Rough figures, taken from calculations and perturbed at random

{"formula": "monoclinic ZrO2", "case": "aluminum substituting for zirconium next to substitutional chlorine on the oxygen sublattice", "xc": "approximate HSE06", "remark": "the host may rearrange around Al_Zr–Cl_O(+4); the host may rearrange around Al_Zr(+1); the host may rearrange around Cl_O(+3)", "binding energy of the complex formed via Al_Zr(+1) + Cl_O(+3) → Al_Zr–Cl_O(+4) [eV]": 1.99}
{"formula": "wurtzite GaN", "case": "As_N-Ca_Ga complex", "xc": "approximate HSE06", "remark": "As_N–Ca_Ga can rearrange into a lower defect", "association energy for As_N(0) + Ca_Ga(0) → As_N–Ca_Ga(0) [eV]": 0.21}
{"formula": "α-quartz SiO2", "sg": "P3221", "case": "complex of Mg on the Si sublattice and the Li_i defect at nearest-neighbour separation", "xc": "approximate HSE06", "binding energy (positive if they attract) (Mg_Si(-2) + Li_i(+1) → Mg_Si–Li_i(-1)) [eV]": 2.71}
{"formula": "bixbyite In2O3", "case": "Mg on the In sublattice as a nearest neighbour of substitutional Al on the In site", "xc": "approximate HSE06", "association energy for Al_In(0) + Mg_In(-1) → Al_In–Mg_In(-1) [eV]": -0.01}
{"formula": "4H-SiC", "sg": "P63mc", "case": "P on Si's site next to interstitial N", "xc": "approximate HSE06", "remark": "N_i can rearrange into a lower defect", "binding energy in the neutral charge state [eV]": 2.25}
{"formula": "α-Al2O3", "case": "Cl_O-V_O pair", "xc": "approximate HSE06", "complex binding energy, Cl_O(+1) + v_O(0) → Cl_O–v_O(+1) [eV]": 0.02}
{"formula": "C", "sg": "Fd-3m", "case": "Si on C's site next to interstitial C", "xc": "approximate HSE06", "pair binding energy (Si_C(0) + C_i(-2) → Si_C–C_i(-2)) [eV]": 3.09}
{"formula": "monoclinic HfO2", "case": "calcium replacing a hafnium atom paired with a tungsten atom occupying a hafnium site", "xc": "approximate HSE06", "remark": "the host may rearrange around Ca_Hf–W_Hf(+3); the host may rearrange around Ca_Hf(0)", "complex binding energy, Ca_Hf(0) + W_Hf(+2) + h⁺ → Ca_Hf–W_Hf(+3) [eV]": 0.61}
{"formula": "cubic GaAs", "case": "V_Ga defect and Si at a site normally held by As side by side", "xc": "approximate HSE06", "remark": "Si_As–v_Ga can rearrange into a lower defect; v_Ga can rearrange into a lower defect", "binding energy at E_F = mid-gap [eV]": 0.78}
{"formula": "Si-I", "case": "one Al atom in place of a host Si atom in the first coordination shell of a single F interstitial", "xc": "approximate HSE06", "neutral complex dissociation energy [eV]": 2.51}
{"formula": "β-Si3N4", "case": "C on N's site next to a vacancy of N", "xc": "approximate HSE06", "binding energy (positive if they attract) (C_N(-1) + v_N(0) → C_N–v_N(-1)) [eV]": 0.31}
{"formula": "B3 AlAs", "case": "C on As's site next to a vacancy of As", "xc": "approximate HSE06", "binding energy (attraction positive) for C_As(-1) + v_As(-1) → C_As–v_As(-2) [eV]": -0.33}